Ta2AlC on GaAs(110) / ML-r²SCAN / interface energy 0.65 J/m²
C49-TiSi2 contact on ZnO (10-10) / ML-r²SCAN / interface energy -0.56 J/m²
RuB2 contact on In2AsP (001) / ML-r²SCAN / interface energy 1.39 J/m²
NiGa contact on Ge (110) / ML-r²SCAN / interface energy 0.81 J/m²
TaC contact on BP (110) / ML-r²SCAN / interface energy 1.82 J/m²
Pt7Cu contact on Si (110), with B segregation / ML-r²SCAN / interface energy -2.75 J/m²
TiGe2 contact on Cd2SeTe (110) / ML-r²SCAN / interface energy 0.89 J/m²
ZrRh3 contact on β-Ga2O3 (-201) / ML-r²SCAN / interface energy 0.27 J/m²